Neural-network predictions for materials that may not exist (not simulated directly).

[ML-r2SCAN] cubic Mo7W24Sb (211) surface (space group Fm-3m): surface formation energy = 3.44 J m-2
[ML-r2SCAN+rVV10] orthorhombic RbAsSeS2 (space group Immm): effective mass (holes) = 1.00 m_e
[ML-r2SCAN] NaNi9Ag2S24 (space group P-3): plasma energy = 1.56 eV
[ML-r2SCAN+rVV10] tetragonal Sn8Ra13Si6P22 (space group I-42m): effective mass (holes) = 2.63 m_e
[ML-r2SCAN with HSE06 band edges] c-BN(110) contacted by LaSi (remark: this method failed a lab check): n-type Schottky barrier height = 2.27 eV
[ML-r2SCAN] palladium, dilute Sn dopant: solution energy E_sol (elemental solute reference) = -2.04 eV
[ML-r2SCAN] trigonal PtAs2O6 (space group P-31m): effective mass (holes) = 2.51 m_e
[ML-r2SCAN] LaIn8 (space group I4/mmm): plasma energy = 5.31 eV